A fitted model's guesses for materials that may not exist:

ML-DFT (r2SCAN) gives ZnFeAu8 [P-3] a maximum spin moment within an atomic sphere of 3.35 μ_B.

ML-DFT (r2SCAN) gives Os4InPC2 [P-6m2] a maximum spin moment within an atomic sphere of 0.30 μ_B.

ML-DFT (r2SCAN) predicts that Hf3Fe2Si4 [C2/m] has a maximum spin moment within an atomic sphere of 1.49 μ_B.

ML-DFT (r2SCAN) gives BaCr2CoS5 [P312] a maximum spin moment within an atomic sphere of 2.71 μ_B.

ML-DFT (r2SCAN) gives Mo2CAs [R-3m] a maximum spin moment within an atomic sphere of 0.38 μ_B.

ML-DFT (r2SCAN) gives Mn3AgN [Pm-3m] a maximum spin moment within an atomic sphere of 3.39 μ_B.

ML-DFT (r2SCAN) predicts that Si2FeB2 [P4/mbm] has a maximum spin moment within an atomic sphere of 0.92 μ_B.

ML-DFT (r2SCAN) predicts that CuV2Fe [Ama2] has a maximum spin moment within an atomic sphere of 2.30 μ_B.

ML-DFT (r2SCAN) predicts that BaCoGe [Cmcm] has a maximum spin moment within an atomic sphere of 1.41 μ_B.

ML-DFT (r2SCAN) gives Cu3Se2F2 [P21/c] a maximum spin moment within an atomic sphere of 0.50 μ_B.

ML-DFT (r2SCAN) gives DyIr2Au [Pmma] (remark: 4f moments left out) a maximum spin moment within an atomic sphere of 0.26 μ_B.

ML-DFT (r2SCAN) predicts that Cr6TaSi [Pm-3] has a maximum spin moment within an atomic sphere of 1.39 μ_B.

ML-DFT (r2SCAN) predicts that MnPd4Bi [C2/m] has a maximum spin moment within an atomic sphere of 4.22 μ_B.

ML-DFT (r2SCAN) gives NbZn3Cr2Ni3Sn3 [R-3m] a maximum spin moment within an atomic sphere of 3.21 μ_B.

ML-DFT (r2SCAN) gives NiZrSe3 [P21/m] a maximum spin moment within an atomic sphere of 0.87 μ_B.

ML-r²SCAN+U gives Ca2Mn(TeO4)2 [P21/c] a maximum spin moment within an atomic sphere of 4.22 μ_B.

ML-DFT (r2SCAN) gives CrAgRhGa [Imm2] a maximum spin moment within an atomic sphere of 3.33 μ_B.

ML-DFT (r2SCAN) predicts that SnTa3Mn8 [P3m1] has a maximum spin moment within an atomic sphere of 3.02 μ_B.

ML-DFT (r2SCAN) predicts that TaFePdSn [I-4m2] has a maximum spin moment within an atomic sphere of 2.24 μ_B.

ML-DFT (r2SCAN) predicts that Mn12Al28CoPt21 [Pmmm] has a maximum spin moment within an atomic sphere of 3.83 μ_B.

ML-r²SCAN+U gives NaCr(SO4)2 [C2/m] a maximum spin moment within an atomic sphere of 2.43 μ_B.

ML-DFT (r2SCAN) predicts that Hf3MnAl3Ge2 [P-62m] has a maximum spin moment within an atomic sphere of 1.54 μ_B.

ML-r²SCAN+U gives RhFeSc2O6 [R3] a maximum spin moment within an atomic sphere of 4.00 μ_B.

ML-DFT (r2SCAN) predicts that VNiSi [Pnma] has a maximum spin moment within an atomic sphere of 1.41 μ_B.